K3BiGa6Se12 [P-3], neutral Ga vacancy, Ga-rich; ML-r2SCAN+rVV10; ΔE$_{f}$ 3.29 eV
LaBiS3 [Pnma], neutral S vacancy, S-rich; ML-r2SCAN+rVV10; ΔE$_{f}$ 2.25 eV
BeCdGe2P4 [I-4], neutral Cd vacancy, Cd-rich; ML-r2SCAN+rVV10; ΔE$_{f}$ 2.87 eV
K$_{2}$Th$_{2}$Se$_{5}$ [Cmc2$_{1}$, orthorhombic], neutral Va$_{\mathrm{Se}}$, Se-rich chemical potentials; ML-r2SCAN+rVV10; ΔE$_{f}$ 4.33 eV
Sr$_{2}$AmGa$_{2}$O$_{7}$ [I4/mmm, tetragonal], neutral Va$_{\mathrm{O}}$, O-rich chemical potentials; ML-r2SCAN+U; ΔE$_{f}$ 2.42 eV
CuCeI$_{4}$ [I$\bar{4}$, tetragonal], neutral Va$_{\mathrm{I}}$, I-rich chemical potentials; ML-r2SCAN+rVV10; ΔE$_{f}$ 2.67 eV
Zr$_{3}$Sc$_{3}$Mn$_{2}$Se$_{16}$ [P1, triclinic], neutral Va$_{\mathrm{Se}}$, Se-rich chemical potentials; ML-r2SCAN+rVV10; ΔE$_{f}$ 0.44 eV
Sc$_{2}$GeO$_{5}$ [C2/c, monoclinic], neutral Va$_{\mathrm{O}}$, O-rich chemical potentials; ML-DFT (r2SCAN); ΔE$_{f}$ 4.14 eV
Mg2PaN3 [Immm], neutral Mg vacancy, Mg-rich; ML-DFT (r2SCAN); ΔE$_{f}$ 4.79 eV
Sr$_{2}$CrPaS$_{6}$ [P2$_{1}$/c, monoclinic], neutral Va$_{\mathrm{Cr}}$, Cr-rich chemical potentials; ML-r2SCAN+rVV10; ΔE$_{f}$ 5.53 eV
Sn$_{2}$Ni$_{4}$GaB$_{3}$ [P$\bar{4}$m2, tetragonal], neutral Va$_{\mathrm{B}}$, B-rich chemical potentials; ML-DFT (r2SCAN); ΔE$_{f}$ 0.12 eV
Rb$_{2}$Ca$_{5}$Ga$_{2}$As$_{10}$ [Pnma, orthorhombic], neutral Va$_{\mathrm{As}}$, As-rich chemical potentials; ML-DFT (r2SCAN); ΔE$_{f}$ 1.19 eV
Ta$_{5}$Cu$_{6}$ [P6$_{3}$/mcm, hexagonal], neutral Va$_{\mathrm{Cu}}$, Cu-rich chemical potentials; ML-DFT (r2SCAN); ΔE$_{f}$ 1.74 eV
Ba$_{3}$Al$_{2}$Si$_{2}$ [Immm, orthorhombic], neutral Va$_{\mathrm{Ba}}$, Ba-rich chemical potentials; ML-DFT (r2SCAN); ΔE$_{f}$ 2.14 eV
MgO (magnesium oxide) [Pbcm, orthorhombic], neutral Va$_{\mathrm{O}}$, O-rich chemical potentials; ML-r2SCAN+rVV10; ΔE$_{f}$ 7.06 eV
Ca$_{4}$IrO(PO$_{4}$)$_{3}$ [P2$_{1}$/m, monoclinic], neutral Va$_{\mathrm{P}}$, P-rich chemical potentials; ML-DFT (r2SCAN); ΔE$_{f}$ 10.05 eV
WMoSn [I4/mmm, tetragonal], neutral Va$_{\mathrm{W}}$, W-rich chemical potentials; ML-DFT (r2SCAN); ΔE$_{f}$ 1.84 eV
CrVO4-type titanium orthosilicate, neutral Va$_{\mathrm{O}}$, O-rich chemical potentials; ML-hybrid DFT (HSE06); ΔE$_{f}$ 4.98 eV
La2Mn2P [P4/mbm], neutral Mn vacancy, Mn-rich; ML-DFT (r2SCAN); ΔE$_{f}$ 0.36 eV
Ta$_{7}$Cu$_{21}$Te$_{29}$RuSe [P4, tetragonal], neutral Va$_{\mathrm{Te}}$, Te-rich chemical potentials; ML-DFT (r2SCAN); ΔE$_{f}$ 3.05 eV
LaYPtAg [F$\bar{4}$3m, cubic], neutral Va$_{\mathrm{La}}$, La-rich chemical potentials; ML-DFT (r2SCAN); ΔE$_{f}$ 1.92 eV
Hf3Zn4Si9O4 [P21/m], neutral O vacancy, O-rich; ML-DFT (r2SCAN); ΔE$_{f}$ 5.42 eV
KBaZr$_{4}$Si$_{8}$O$_{24}$ [C2/m, monoclinic], neutral Va$_{\mathrm{O}}$, O-rich chemical potentials; ML-DFT (r2SCAN); ΔE$_{f}$ 5.50 eV
BaMnGe$_{3}$ [I4mm, tetragonal], neutral Va$_{\mathrm{Mn}}$, Mn-rich chemical potentials; ML-DFT (r2SCAN); ΔE$_{f}$ 0.81 eV